SnMnF$_{6}$(10$\bar{1}$4) surface (space group R$\bar{3}$) by ML-r2SCAN+U => surface energy 0.56 J/m2
MnCuO$_{4}$ (space group C222) by ML-r2SCAN+U+rVV10 => formation energy -0.95 eV/atom
IrCu3Zn4 (space group Pmma), (101) surface by ML-RPBE => adsorption energy of H by RPBE -0.35 eV
Cr$_{3}$SeBr$_{7}$ (space group P3m1) by ML-r2SCAN+U+rVV10 => hole mass 3.9 m_e